Estimates for ideal, clean interfaces

β-MoTe$_{2}$ (001) on a Li$_{2}$Te (110) substrate
functional: surrogate r2SCAN+rVV10
remark: this method failed a lab check: work of separation
work of separation per unit area: 0.3 J m-2